Calculated results with some random noise added

With approximate HSE06, we obtain for the nearest-neighbour pair of one Si atom in place of a host C atom and an interstitial N atom in 4H-SiC (P63mc) (remark: Si_C–N_i can rearrange into a lower defect; N_i can rearrange into a lower defect) a binding energy (positive if they attract) (Si_C(0) + N_i(+1) → Si_C–N_i(+1)) of 1.38 eV.

With approximate HSE06, we obtain for the O_P substitutional defect immediately neighbouring N substituting for P in zinc-blende InP a binding energy for all-neutral constituents of 0.94 eV.

Calculations on a Ca_Ga substitution next to Hf substituting for Ga in monoclinic Ga2O3 with approximate HSE06 yield a binding energy, neutral complex from neutral partners of 4.02 eV.

With approximate HSE06, we obtain for Li at a Mg site beside B substituting for Mg in rock-salt MgO a binding energy, neutral complex from neutral partners of 6.48 eV.